A fitted model's guesses for real and hypothetical materials (not first-principles results):

At the ML-r2SCAN level, V4C3Au (#123) shows a current spin polarisation P of -2 %. According to ML-r2SCAN, MnTi3Pd12 (#123) has a crystal binding energy relative to isolated atoms of 4.75 eV/atom. At the ML-r2SCAN with HSE06 band edges level, Vac_Au in Au3PSe4 (#31) (in the growth that favours it most) (remark: further charges may be stable) shows a formation energy in the 0 charge state with the Fermi level at the valence band maximum of 0.41 eV. According to ML-r2SCAN, Ca3V5O12 (#230) has a calculated density of 3.97 g cm⁻³. According to ML-r2SCAN+rVV10 and r2SCAN, Cs2S2 (dicesium disulfide) (#189) has a highest longitudinal piezoelectric coefficient g of 66 mV m/N. According to ML-r2SCAN, AlCuGe2OsPd (#160) has a density of states at the Fermi level of 0.306 per eV per atom. According to ML-r2SCAN, Ag4Au4In (#12) has an α_s (opaque sample) of 17.2 %. At the ML-r2SCAN level, Si4GeH4RuO10 (C2/c) shows a highest infrared intensity among the vibrational modes of 2809 km/mol. At the ML-r2SCAN level, AuPdGe (F-43m) shows a shear sound velocity of 1.121 km s⁻¹. At the ML-r2SCAN+rVV10 level, Ga4SnSe7 (#31) shows an E_coh (SOC) of 3.40 eV/atom. At the ML-r2SCAN level, Na2P2O6 (P21/m) shows a Fröhlich polaron constant α of conduction electrons of 3.04. At the ML-r2SCAN+rVV10 level, Ca6RuGe2 (P-62m) shows a figure of merit ρλ along the optimal transport axis of 29.3 ×10⁻¹⁶ Ω m². According to ML-r2SCAN+U, NaPuO3 (#62) has a single-crystal elastic constant C12 of 61 GPa. According to ML-r2SCAN+rVV10 shifted to the HSE06 gap, C12H10N2S2 (#4) has a constringence of 14.9. According to ML-r2SCAN+U and HSE06, MgYScSnO6 (#7) has an absolute hydrostatic piezoelectric constant d_h of 1.53 pC/N. At the ML-r2SCAN with HSE06 band edges level, Ca on Sr's site in SrTiSiO5 (C2/c) (in the growth that favours it most) (remark: further charges may be stable) shows a formation energy in the -1 charge state with the Fermi level at the valence band maximum of 4.99 eV.